ML estimates for materials that may not exist.

| crystal | symmetry | functional | reflectivity at 633 nm [%] |
|---|---|---|---|
| Mn₆In₂N (manganese indium nitride) | P4/mmm, no. 123 | ML-r²SCAN | 49.0 |
| AgZn2Ga8 | P-1 | ML-r²SCAN | 79.6 |
| GaAg intermetallic | P1, no. 1 | ML-r²SCAN | 73.9 |
| Sc₂Ni₁₂Ge₇ (scandium nickel germanide) | P6̄, no. 174 | ML-r²SCAN | 54.2 |
| Co₄Nb₃Si (cobalt niobium silicide) | R3, no. 146 | ML-r²SCAN | 58.2 |
| La3Mg2Co2 | C2/m | ML-r²SCAN | 58.2 |
| Sc₄Cu₂RbAl intermetallic | R3̄m, no. 166 | ML-r²SCAN | 46.4 |
| BaCaLa₂ intermetallic | P4mm, no. 99 | ML-r²SCAN | 66.0 |
| Al2 Au5 Ga4 Rh2 Sc3 | I4mm, no. 107 | ML-r²SCAN | 55.8 |
| KMnSe₂ (potassium manganese selenide) | I4̄2d, no. 122 | ML-r²SCAN | 7.2 |
| Ca₂Cu₃Zn intermetallic | P6₃/mmc, no. 194 | ML-r²SCAN | 69.9 |
| SrPd₃Ga₂ intermetallic | P6/mmm, no. 191 | ML-r²SCAN | 67.1 |
| ScTi₂Nb intermetallic | P4/mmm, no. 123 | ML-r²SCAN | 52.3 |
| Ir₄ZnAu₃ intermetallic | Immm, no. 71 | ML-r²SCAN | 70.7 |
| SrOsBi₂ intermetallic | P4/nmm, no. 129 | ML-r2SCAN+rVV10 | 58.5 |
| Ca2AuZn2 | C2/c | ML-r²SCAN | 72.1 |
| Sr₂Zn₃In₂ intermetallic | C2/m, no. 12 | ML-r²SCAN | 62.1 |
| Ba3Li3MnPd4Au | C2/m | ML-r²SCAN | 48.0 |
| Sc₃Cu₂Ag₃ intermetallic | P6̄2m, no. 189 | ML-r²SCAN | 56.0 |
| MgNi3Si2 | P6422 | ML-r²SCAN | 55.3 |
| Cu2As | P63/mmc | ML-r²SCAN | 44.3 |
| LiTa6Ru5 | Cmmm | ML-r²SCAN | 55.3 |
| MgNb4Al3Ir3Pd5 | P-62m | ML-r²SCAN | 54.9 |
| W₁₀MgSb₅ (tungsten magnesium antimonide) | I422, no. 97 | ML-r²SCAN | 54.1 |